Rough figures, taken from calculations and perturbed at random

[approximate HSE06] monoclinic ZrO2, Ga on Zr's site next to a vacancy of O: binding energy (positive if they attract) (Ga_Zr(-1) + v_O(+2) → Ga_Zr–v_O(+1)) = 1.48 eV
[approximate HSE06] bixbyite Y2O3, N on the O site paired with a missing Y atom: binding energy (positive if they attract) (N_O(0) + v_Y(0) → N_O–v_Y(0)) = 4.4 eV